Machine-learning estimates, not calculations

When Pm-3m ErMg(100) on P21/c La2Si2O7(011) is calculated with estimated r2SCAN+rVV10 (remark: this method failed a lab check: work of separation), the W_sep is 1.64 J m-2. When Al3Sc (111) on a TiAl-terminated antiperovskite-type Ti3AlN (001) substrate is calculated with estimated r2SCAN+rVV10 (remark: this method has passed no lab check, and failed one on pairs that react), the W_sep is 2.51 J m-2. When Im-3m V(100) on I-4 Ni3P(100) is calculated with estimated r2SCAN+rVV10, the W_sep is 5.08 J m-2. When Fm-3m LuS(100) on Fm-3m NbN(100) is calculated with estimated r2SCAN+rVV10, the W_sep is 1.56 J m-2. We ran estimated r2SCAN+rVV10 on the cubic Pd3Sn (100)/rhombohedral RbYS2 (11-20) interface (remark: this method failed a lab check: work of separation) and found that its W_sep is 1.37 J m-2. When P63/mmc Hf(10-11) on P21/c Co2Al9(101) is calculated with estimated r2SCAN+rVV10, the W_sep is 3.64 J m-2. When the rhombohedral LaCuO2 (01-12)/cubic GaSb (100) interface is calculated with estimated r2SCAN+rVV10, the W_sep is 0.86 J m-2. We ran estimated r2SCAN+rVV10 on Pnma Ni3B(010) on Fm-3m Cu(100) and found that its W_sep is 4.21 J m-2. We ran estimated r2SCAN+rVV10 on AgMg (110) on a rutile-type SnO2 (100) substrate (remark: this method failed a lab check: a work of adhesion's change between two substrates) and found that its W_sep is 1.84 J m-2. We ran estimated r2SCAN+rVV10 on Ba(110) on HfO2(210) (polar orthorhombic hafnia structure) (remark: this method failed a lab check: a work of adhesion's change between two substrates) and found that its W_sep is 1.33 J m-2. When Pm-3n V3Ge(110) on P4/nmm LaOF(100) is calculated with estimated r2SCAN+rVV10 (remark: this method failed a lab check: work of separation), the W_sep is 1.72 J m-2. We ran estimated r2SCAN+rVV10 on the orthorhombic SrCaGe (001)/cubic ZrO2 (111) interface and found that its W_sep is 0.82 J m-2. When the hexagonal CdS (0001)A/cubic ZnTe (111)A interface is calculated with estimated r2SCAN+rVV10, the W_sep is 0.7 J m-2. When the C11b TaNi2 (110)/ε-GaSe (0001) interface is calculated with estimated r2SCAN+rVV10 (remark: this method failed a lab check: work of separation), the W_sep is 0.82 J m-2. When the fcc Cu (111)/cubic MgS (100) interface is calculated with estimated r2SCAN+rVV10 (remark: this method failed a lab check: work of separation), the W_sep is 0.88 J m-2. When Pm-3m LaPd3(100) on Pm-3m ScAl3(110) is calculated with estimated r2SCAN+rVV10, the W_sep is 4.08 J m-2. When the NaCl-type LiH (100)/tetragonal SnO (001) interface is calculated with estimated r2SCAN+rVV10, the W_sep is 0.23 J m-2. When the trigonal CaMg2As2 (0001)/cubic ZnS (111)A interface is calculated with estimated r2SCAN+rVV10, the W_sep is 0.72 J m-2. We ran estimated r2SCAN+rVV10 on P6/mmm YGa2(10-11) on Fm-3m Rb2PtCl6(110) (remark: this method failed a lab check: work of separation) and found that its W_sep is 1.17 J m-2. When the face-centered cubic Pt (111)/hexagonal CdSe (0001)B interface is calculated with estimated r2SCAN+rVV10 (remark: this method failed a lab check: work of separation), the W_sep is 2.06 J m-2. When the cubic V3Sn (100)/hexagonal Nb3Te4 (10-10) interface is calculated with estimated r2SCAN+rVV10, the W_sep is 2.05 J m-2. We ran estimated r2SCAN+rVV10 on the orthorhombic Sc2Te3 (001)/trigonal CaMg2N2 (10-11) interface and found that its W_sep is 0.94 J m-2. When the orthorhombic Na2PtO2 (011)/tetragonal ScVO4 (101) interface is calculated with estimated r2SCAN+rVV10, the W_sep is 1.36 J m-2. We ran estimated r2SCAN+rVV10 on the rhombohedral NiS (02-21)/orthorhombic antiperovskite Ca3AsN (100) interface (remark: this method failed a lab check: work of separation) and found that its W_sep is 1.23 J m-2.